compound, theory, remark, density [g/cc]
amorphous Ta94Ti4Hf2 oxide, ML-r2SCAN+rVV10, a learned potential made the glass, 7.42
glassy hafnium titanium silicon oxynitride (Hf0.52Ti0.34Si0.14O1.53N0.313), ML-r2SCAN+rVV10, a learned potential made the glass, 6.92
glassy hafnium magnesium oxynitride (Hf0.5Mg0.5O0.814N0.458), ML-r2SCAN+rVV10, a learned potential made the glass, 7.06
amorphous Ge18Se68Si14, ML-r2SCAN+rVV10, a learned potential made the glass, 3.75